Estimates, from a fitted model

# ML-estimated Debye temperature Θ_D [K]; ML-estimated formation enthalpy [eV/atom]; ML-estimated Young's modulus E [GPa]; ML-estimated highest zone-centre phonon frequency [cm⁻¹]; ML-estimated bulk modulus B [GPa]
Cu(MnSn)₆ | 300, -0.08, 113, 245, 65
La₃OAs₅ | 259, -1.69, 89, 391, 74
Pt₅Cu | 268, -0.03, 205, 205, 257
ZnLi₃N | 568, -0.42, 123, 631, 58
rhombohedral Ba₀.₈₄Sr₀.₁₆Pb₃ (R3̄m) | 130, -0.46, 43.7, 128, 33.7
CaRu2AsC | 338, -0.40, 161, 768, 129
Mn3.34Sn0.66 | 337, -0.04, 137, 259, 85
V₀.₆₅Cr₀.₃₅Ge₂ | 459, -0.14, 231, 300, 128
CrGeS3 | 293, -0.69, 62, 439, 40.3
CdRuAu₂ | 202, 0.06, 123, 175, 160
CaAu₃Si₃ | 258, -0.36, 109, 382, 105
cubic Yb₃Ga₃In₂O₁₂ (Ia3̄d) | 459, -2.77, 197, 747, 168
RbInSb₄ | 158, -0.24, 31.2, 192, 22.1
hexagonal Li₀.₈₈Nb₃O₀.₂₁N₃.₇₉ (P6₃/mcm) | 531, -1.30, 348, 706, 254
HgCo₂Nb₉ | 323, -0.06, 192, 280, 196
NdGaAu | 231, -0.79, 105, 180, 90